crystal; space group; functional; remark; highest optical phonon frequency at Γ [cm^-1]
TlAuSiS4; P4_2/mnm, no. 136; ML-r²SCAN+rVV10; without LO-TO splitting; 564
Li2SnSe3; Cmc2_1, no. 36; ML-r2SCAN; without LO-TO splitting; 361
BiSc3S6; R3; ML-r²SCAN+rVV10; without LO-TO splitting; 352
ScMnCoNiF12; R-3, no. 148; ML-r²SCAN+U; without LO-TO splitting; 645
Na2PtO3; Fddd, no. 70; ML-r2SCAN; without LO-TO splitting; 576
Ca2SnO2S2; C2/m; ML-r2SCAN; without LO-TO splitting; 615
Ti2Hg3O10; Pmn2_1, no. 31; ML-HSEsol; without LO-TO splitting; 985
InMgRhO4; Imma; ML-r2SCAN; without LO-TO splitting; 637